{"formula": "KSb₂Se₄", "sg": "P1̄", "xc": "ML-r²SCAN, over all directions", "electron band mass [m₀]": 0.50}
{"formula": "RbLaS₂(0001) on top of CaZnF₄(101)", "xc": "ML-r²SCAN+rVV10", "remark": "this method failed a lab check", "work of separation (WoS) [J/m^2]": 0.65}
{"formula": "a-GaO₁.₀₂N₀.₃₂", "xc": "ML-r²SCAN", "remark": "a learned potential made the glass", "estimated band gap including tail states [eV]": 2.44}
{"formula": "NaIn₂Ag", "sg": "R3̄m", "xc": "ML-r²SCAN+rVV10", "shear elastic modulus [GPa]": 15.4}